Surrogate-model predictions

hexagonal ZrB2(11-20)/rhombohedral Bi2Se3(0001) stack
functional: ML-predicted r2SCAN+rVV10
remark: this method failed a lab check: work of separation
ideal work of separation (W_sep): 1.5 J/m2